# Output of a DFT surrogate for known or invented materials (not first-principles results)

amorphous Zn78Ni22 oxide / ML-DFT-r2SCAN (remark: a learned potential made the glass) / static k value 13
melt-quenched amorphous niobium-germanium-tellurium (34 at.% Nb, 31 at.% Ge and 35 at.% Te) / ML-DFT-r2SCAN (remark: a learned potential made the glass) / static k value 20